ML-G0W0 with spin-orbit coupling predicts that SnZnCs₂S₄ (Fddd, #70) has an estimated band gap Eg of 4.5 eV.

ML-r2SCAN on a learned potential's paths gives In migration by the interstitial mechanism in Ti6In3Co8Ni2Au3 (Pmmn) (path: the easiest) a migration energy ΔEm of 0.4 eV.

ML-r²SCAN gives TaTi₄C₅ (C2/m, #12) a ΔHf of -1.0 eV atom⁻¹.

ML-r²SCAN predicts that ReCaHo₂O₆ (P2₁/c, #14) has a ΔHf of -3.1 eV atom⁻¹.

ML-r2SCAN+rVV10 gives InFeCdTeSe₃ (P1, #1) a shear modulus G of 14 GPa.

ML-r²SCAN predicts that CoCeGe₂ (Cmcm, #63) has a shear modulus G of 56 GPa.

an ML model of a learned potential predicts that melt-quenched amorphous Si₀.₄₃Ta₀.₃₄Sr₀.₂₃O₁.₉₄ has a dens. of 4.7 g/cc.

ML-r2SCAN+rVV10 with HSE06 band edges predicts that an orthorhombic YGe(001)/β-ZrMo₂O₈(20-1) stack (remark: this method failed a lab check) has an n-type SBH of 0.4 eV.